At the ML-G0W0 with spin-orbit coupling level, TaGa14CuN16 (space group No. 25) shows an estimated band-gap energy of 1.41 eV.

At the ML-DFT-HSE06 level, ZnCd2CaTe4 (space group No. 1) shows an estimated band-gap energy of 2.24 eV.